monoclinic SrPdO(PO4) (C2/c)
functional: ML-DFT (r2SCAN)
vibrational contribution to the free energy at 298 K: 48 meV/atom

orthorhombic Sc2NiSiSn4 (Amm2)
functional: ML-DFT (r2SCAN)
cohesive energy per atom with spin-orbit coupling (SOC): 4.02 eV per atom

Rb4SnHgC2O7 (Pmna), (100) surface, from the bulk band edges
functional: ML-hybrid DFT (HSE06)
electron affinity (EA): 1.48 eV

orthorhombic Na2WO2(P2O7) (Pna21)
functional: ML-DFT (r2SCAN)
Debye characteristic temperature: 387 K

rhombohedral manganese(II) carbonate (R-3c)
functional: ML-r²SCAN+U
electron effective mass in the ab plane: 1.16 m_0

Rb2LiSb (C2)
functional: ML-r²SCAN+rVV10
crystal binding energy relative to isolated atoms: 2.07 eV per atom

Y17Ir6VO36 (P1)
functional: ML-DFT (r2SCAN)
Young's modulus: 144 GPa

B20 PdGa(110)/rutile RuO2(100) stack
functional: ML-r²SCAN+rVV10
contact potential: -1.19 eV